{"compound": "Cu2AgP2", "space_group": "P21/c", "method": "ML-r2SCAN+rVV10", "predicted bandgap [eV]": 0.00}
{"compound": "Al2BiO(BO3)2", "space_group": "R32", "method": "ML-r2SCAN+U", "predicted bandgap [eV]": 2.26}
{"compound": "monoclinic Zr6Lu6C11", "space_group": "C2/m, No. 12", "method": "ML-r²SCAN", "predicted bandgap [eV]": 0.00}
{"compound": "monoclinic Al4TaBa2Si3", "space_group": "C2/m, No. 12", "method": "ML-r²SCAN", "predicted bandgap [eV]": 0.00}